# Approximate values from a learned model for possibly hypothetical materials (not simulated directly)

## ML MoTe2/NbSe2
ML-r²SCAN+rVV10 results
unrelaxed work of separation: 0.35 J/m²

## Cu2Sb4Te4Se3 [Pnma]
ML-r²SCAN and r²SCAN+rVV10 results
electronic permittivity: 20.9

## Rb2AgTaS4 [Fddd], substitutional carbon on the sulfur site (CS)
ML-r²SCAN+rVV10 with HSE06 band edges results
remark: further charges may be stable
transition level above valence band (0/-1): 2.00 eV

## Sc2Ti2In8NiRh3 [P4/mmm]
ML-DFT (r2SCAN) results
plasma frequency: 2.86 eV

## Cs2PaPu2Se6 [C2/m]
ML-hybrid DFT (HSE06) results
estimated band gap: 1.78 eV

## YAu4P2 [R-3m]
ML-DFT (r2SCAN) results
formation energy: -0.44 eV/atom

## non-crystalline Zr–La–O (28.2 at.% Zr, 6.2 at.% La and 65.6 at.% O)
ML-r²SCAN+rVV10 results
remark: a learned potential made the glass
formation energy: -3.70 eV/atom

## RbLi6NbO6 [P2_1, no. 4], Li on the Rb site, in the growth environment that most promotes this defect
ML-r²SCAN with HSE06 band edges results
remark: further charges may be stable
formation energy with Fermi level in mid gap: 0.63 eV

## amorphous Hf57Nb22Al21 oxide
ML-r²SCAN with HSE06's shift results
remark: a learned potential made the glass; this method failed a lab check
estimated Tauc gap: 4.39 eV

## Ge14H10O4N2 [P-1]
ML-r²SCAN+rVV10 results
electron effective mass: 0.70 m_e

## Ga0.8125Al0.1875As/GaP heterojunction grown on In0.25Ga0.75As(110)
ML-HSE06 + spin-orbit coupling results
remark: this method failed a lab check
electron barrier from the first layer into the second: 0.04 eV

## amorphous La56Si39Al5 oxide
ML-hybrid DFT (HSE06) results
remark: a learned potential made the glass
estimated gap with tail states: 5.58 eV

## amorphous Zn44Ge45Sn11 oxide
ML-r²SCAN+rVV10 results
remark: a learned potential made the glass
formation energy: -1.69 eV/atom

## Sm3BiO6 [Cmc21], (110) face
ML-DFT (r2SCAN) results
remark: 4f levels left out
ionization potential: 4.80 eV

## non-crystalline Ti–La–O (18.5 at.% Ti, 17.8 at.% La and 63.7 at.% O)
ML-r²SCAN+rVV10 results
remark: a learned potential made the glass
density: 5.26 g/cm³

## amorphous Al48Sc38Ta14 oxide
ML-DFT (r2SCAN) results
remark: a learned potential made the glass
formation energy: -3.28 eV/atom